compound  symmetry  system  functional  result
OsRhAlSr  F-43m  -  ML-HSE06  predicted bandgap energy 0.00 eV
LaSbON2  Imma  (121) surface  ML-r2SCAN+rVV10  E_vac − E_VBM 4.88 eV
ZrTa21Ge8  R32  (11-20) surface plane  ML-r2SCAN  workfunction 3.98 eV
interface between TiAl(101) and HfSiO4(100)  -  -  ML-r2SCAN+rVV10 with HSE06 band edges  barrier height Φ_Bn 2.28 eV